Machine-learning estimates, not calculations

- Ru (0001)/WC-terminated ζ-Fe2N-structured W<sub>2</sub>C (110): surrogate r2SCAN+rVV10 (remark: this method has passed no lab check, and failed one on pairs that react) work of separation 4.9 J/m²